Surrogate-model predictions

{"compound": "cubic LaPt2 (111) grown on fcc Ag (100)", "method": "ML-estimated r2SCAN+rVV10", "work of separation [J/m2]": 2.21}
{"compound": "I4/mcm CoSn2(100) on P63/mmc Tb(0001)", "method": "ML-estimated r2SCAN+rVV10", "work of separation [J/m2]": 3.11}